# Approximate values from a learned model for known or invented materials

AgBTe2 [P21]; ML-r2SCAN+rVV10; distance to the next conduction band: 0.4 eV
DyNbO4 [P2/c]; ML-r²SCAN; vibrational free energy (100 K): 66 meV/atom
MgInO5As [Pnnm]; ML-HSE06; estimated least direct gap: 4.0 eV
Bi2TeS2 [R-3m]; ML-r2SCAN and r2SCAN+rVV10; reflectance below the gap: 0.35
Sr(OH)Cl [C2]; ML-r2SCAN shifted to the HSE06 gap; efficiency of an ideal solar cell 0.5 μm thick by direct absorption: 0 %
AlCaKF6 [P321]; ML-r²SCAN; largest shear d: 2.0 pC/N
HfW2O8 [P21/m]; ML-r²SCAN; gap slope with pressure: 13 meV/GPa
AlIn6Ti5 [Immm]; ML-r²SCAN; lowest plasma frequency: 1.7 eV
Ca3La4ZnSbP [P-6m2]; ML-r²SCAN; colour CIELAB (L*): 74
Tl2Sc2SeS3O15 [R-3]; ML-r2SCAN+U; mean phonon frequency: 441 cm-1
W6Dy4Gd2Se7O14 [Pc]; ML-r2SCAN+U; distance to the next conduction band of its spin: 0.0 eV
Ti6ZrGa [P4/mmm]; ML-r²SCAN (remark: probably metallic, and in good metals electrons carry most of the heat); minimum lattice thermal conductivity: 0.9 W/(m K)
Ru2Ni9Fe [P4/mmm]; ML-r²SCAN; mean sound speed: 3.7 km/s
BiGa5Ca5 [P-6m2]; ML-r²SCAN; mean sound speed: 2.7 km/s
InK3O3 [C2/m]; ML-r²SCAN; bulk over shear modulus: 2.5
Ga2V2O7 [C2/c]; ML-r2SCAN+U; largest spin moment within a sphere: 0.8 μB
Hf3Pd2SrAl3 [P-62m]; ML-r²SCAN; estimated band gap with spin-orbit coupling: 0.0 eV
C6H24Sn2CrN2 [C2/c]; ML-r2SCAN+rVV10; distance to the next valence band of its spin: 0.01 eV
Pd2Y5Te [I4/mcm]; ML-r²SCAN; elastic constant (C12): 49 GPa
HfZrTeSe3O3 [P-31m]; ML-r2SCAN+rVV10; hole density of states mass: 0.8 m_e
Cu2NbTi2 [P4/mbm]; ML-r²SCAN; mean interband ε2 from 800 to 2500 nm: 48
Tl2Ca3Li4C6O18 [C2/m]; ML-r²SCAN; electron mass (along c): 2.6 m_e
GaAs0.5625Sb0.4375/In0.125Ga0.875As0.5P0.5 heterojunction, coherently strained to (110)-oriented In0.25Ga0.75As; ML-HSE06 + spin-orbit coupling; estimated first layer's gap: 0.8 eV
KMoS2O8 [C2/m]; ML-r2SCAN+U; log moment slope with log volume: 0.0